Machine-learning estimates, not calculations

1. InGaZnO₄ in P2/m, pair made of a Be interstitial and a Be substitutional on Ga, ordered alloy: ML-predicted hybrid DFT (HSE06) complex binding energy for Be_Ga (q = -1) + Beᵢ (q = +2) → (Be_Ga-Beᵢ) (q = +1) (isolated defects minus complex) 1.58 eV
2. 4H-SiC in P6₃mc, pair made of a vacancy on the C sublattice and a Se substitutional on C: ML-predicted hybrid DFT (HSE06) complex binding energy for Se_C (q = +2) + V_C (q = +1) → (Se_C-V_C) (q = +3) (isolated defects minus complex) 0.04 eV